crystal, symmetry, case, theory, remark, result
monolayer BiOI on NiTe2, -, -, ML-r2SCAN+rVV10, -, rigid work of separation 0.24 J m⁻²
CuTlP, "P4/nmm, tetragonal", (001) surface, ML-r2SCAN+rVV10, -, workfunction 3.54 eV
BiIrO4, "P2_1/c, monoclinic", (30-2) surface, an ML model of the study of adsorption in HSE06 (starting from r2SCAN's structures), -, DFT-HSE06 adsorption energy of atomic oxygen 2.36 eV
Pm-3m AuZn(110) on F-43m SiGe(110), -, -, ML-r2SCAN+rVV10 with HSE06 band edges, this method failed a lab check, n-type barrier height 0.77 eV
Sc5Si3/diamond(111), -, -, ML-r2SCAN with HSE06 band edges, this method failed a lab check, n-type barrier height 4.05 eV
strontium orthotitanate (Sr2TiO4), "I4_1/acd, tetragonal", -, ML-r²SCAN, -, CBM effective mass 0.67 mₑ
"Ba0.5Pb0.5ZrO3–Ba0.5Sr0.5Hf0.75Sn0.25O3 heterointerface, pseudomorphic on PrScO3(001)", -, -, an ML model of a dielectric-dependent hybrid + SOC, this method failed a lab check, conduction-band offset (second layer minus the first layer) 1.33 eV
Sr/β-Ga2O3(001), -, -, ML-r2SCAN with HSE06 band edges, this method failed a lab check, n-type barrier height -0.13 eV
zircon-type GdVO4(110) on a kesterite Cu2ZnSnS4(100) substrate, -, -, ML-r2SCAN+rVV10 with HSE06 band edges, 4f levels left out, valence-band offset (film minus the substrate) -2.86 eV
Lu6Al2Sb3RhSe8, "Immm, orthorhombic", -, ML-r²SCAN, -, shear modulus μ 41.7 GPa
monolayer PtSe2 on Cd(0001), -, -, ML-r2SCAN+rVV10, -, rigid work of separation 0.57 J m⁻²
Cu2In2Te3S, "C2, monoclinic", Sn substituting for In, ML-DD-RSH-CAM, further charges may be stable, transition level ε(+/0) measured from the VBM 0.95 eV
Sc4MgSb2Te10, "Pbcm, orthorhombic", "neutral Sb monovacancy, in the antimony-rich limit", ML-r²SCAN, -, defect formation energy 1.06 eV
Y3GaSi3, Imm2, (101) surface, ML-r²SCAN, -, workfunction 3.46 eV
HfOSe, P4/nmm, Nb on Hf's site, ML-HSE06, further charges may be stable, transition level ε(0/−) measured from the VBM 1.39 eV
TlIn4Bi3, "I4/mmm, tetragonal", (213) surface, ML-r2SCAN+rVV10, -, workfunction 4.08 eV
Ba2NpHfO6, "C2/m, monoclinic", (201) surface, "ML-BEEF-vdW, on RPBE's structures", -, adsorption energy ΔE_S calculated with the BEEF-vdW functional -1.22 eV
Pu2HfAl4Si5, "Cmcm, orthorhombic", (111) surface, ML-r²SCAN, -, workfunction 3.95 eV
amorphous Sc45Hf36Lu19 oxide, -, -, ML-r2SCAN+rVV10, a learned potential made the glass, Young's modulus E 137 GPa
CaNiO2, I41/amd, (101) surface, ML-r2SCAN+U, -, surface energy σ 1.11 J m⁻²
Hg dissolved in Al at 600 K, -, -, ML-r²SCAN, -, segregation free energy at grain boundaries (ΔF_seg) -0.43 eV
a-Ga0.8Hf0.2O1.6 on top of single-layer MoSe2, -, -, ML-r2SCAN with hybrid band edges, a learned potential made the glass; this method failed a lab check, "conduction band offset (CBO, the insulator relative to the semiconductor) 0.25 eV"
Ba3NiS4, "R-3, rhombohedral", -, ML-r2SCAN+U, -, average linear thermal expansion coefficient at 300 K 15.9 ppm/K
HfCoNi2, "P4/mmm, tetragonal", (201) surface, ML-RPBE, -, energy of hydrogen adsorption with the revised Perdew–Burke–Ernzerhof (RPBE) functional -0.75 eV
RbAsO4, "I4_1/amd, tetragonal", -, ML-r²SCAN, -, hole effective mass 10.4 mₑ
"hexagonal BN(0001) contacted by marcasite-type NiSb2(010), coincidence cell 2", -, -, ML-r2SCAN+rVV10 with HSE06 band edges, this method failed a lab check, n-type barrier height 3.29 eV
VRh on GaN(0001), -, -, ML-r2SCAN with HSE06 band edges, this method failed a lab check, n-type barrier height 0.95 eV
DyCuCd, "P-62m, hexagonal", -, ML-r²SCAN, -, ΔE_f -0.32 eV/atom
ErInS3, "Pnma, orthorhombic", -, ML-r²SCAN, -, CBM effective mass 0.75 mₑ
amorphous Si65Zr35 at 2.263 g/cm³, -, -, ML-r2SCAN+rVV10, a learned potential made the glass, Young's modulus E 125 GPa
Sr3Ru3Ga, "P6/mmm, hexagonal", -, ML-r²SCAN, -, ΔE_f -0.04 eV/atom
"Hg0.3125Zn0.6875S–GaAs0.8125Sb0.1875 heterointerface, pseudomorphic on GaAs(110)", -, -, ML-HSE06 + SOC, this method failed a lab check, valence-band offset (first layer minus the second layer) -1.41 eV